Estimates from a network trained on simulations for real and hypothetical materials.

With ML-r²SCAN, we obtain for amorphous As70Y23Sr7 oxynitride with 17% N (remark: a learned potential made the glass) a formation energy per atom (ΔEf) of -2.1 eV per atom. With ML-r2SCAN+rVV10, we obtain for Nb₃NiF₁₈ (P-43m) an effective mass of holes of 12 mₑ. Calculations on K₄Ge₄Se₃S₇ (Pmm2) with ML-HSE yield an electronic dielectric constant of 4.0. With ML-DD-r2SCANH with spin-orbit coupling, we obtain for K4Cu2SmSn2RbS10 (P2221) (remark: 4f levels left out) a predicted band gap Eg of 2.4 eV. With an ML model of a dielectric-dependent hybrid+SOC, we obtain for the SrZrₓSn₁₋ₓO₃ (x = 0.5)/BaₓSr₁₋ₓTiO₃ (x = 0.5) heterojunction, strained to BaSn₀.₂₅Ti₀.₇₅O₃ (001) (remark: this method failed a lab check) an Ev(SrZr₀.₅Sn₀.₅O₃) - Ev(Ba₀.₅Sr₀.₅TiO₃) of -1.0 eV. With ML-r2SCAN+rVV10, we obtain for the cubic strontium titanate (110)/rhombohedral nickel chloride (0001) interface (remark: this method failed a lab check) a work of separation per unit area of 0.3 J m⁻². With ML-r²SCAN, we obtain for amorphous Ti52Ta26B22 (remark: a learned potential made the glass) a ρ of 8.2 g/cm^3. Calculations on the (100) surface of Rh₃TbP (Pm-3m) with ML-r2SCAN+rVV10 yield a surface energy of 1.8 J m⁻².